Crystal, Space group, System, Theory, Remark, Result
KAsSe2, Cc, -, ML-r2SCAN and r2SCAN+rVV10, -, electronic permittivity 5.2
amorphous Ca0.7Hf0.3O1.3 on Si, -, -, ML-r2SCAN with hybrid band edges, a learned potential made the glass; this method failed a lab check, electron barrier 1.4 eV
copper metavanadate (CuV2O6), Pbcn, "(010) surface plane, from the bulk band edges", ML-HSE06, -, ionization energy 9.1 eV
F-43m copper(I) iodide (110)/I-42d copper aluminum disulfide (101) heterostructure, -, -, ML-r2SCAN+rVV10 with HSE06 band edges, -, valence offset (film less substrate) 0.4 eV
Ba18Ca5Mg10Al27, R-3m, -, ML-r2SCAN, -, predicted band gap 0.0 eV
cerium(111) in contact with diplatinum silicide (100), -, -, ML-r2SCAN+rVV10, this method failed a lab check, work of separation 3.7 J/m²
rhodium(111) in contact with W-ended ditungsten boride (001), -, -, ML-r2SCAN+rVV10, this method failed a lab check, work of separation 6.2 J/m²
TlB2, Cmc21, -, ML-r2SCAN, -, predicted band gap 0.0 eV